Estimates for ideal, clean interfaces

compound & theory & remark & work of separation [J/m²] \\
\hline
TmTl (100)/Cu₂MgSiS₄ (010) & surrogate r²SCAN+rVV10 & this method failed a lab check: work of separation & 1.95 \\
LaS (100)/HfN (100) & surrogate r²SCAN+rVV10 & - & 1.04 \\
TaB₂ (101̄1)/MgRh₂O₄ (110) & surrogate r²SCAN+rVV10 & this method failed a lab check: work of separation & 3.18 \\
R-3m Bi2Se3(0001) on P41212 SiO2(001) & surrogate r²SCAN+rVV10 & - & 0.49 \\